Estimates, from a fitted model

Sr4NbRu3O12 (room temperature) — ML-estimated Debye temperature: 372 K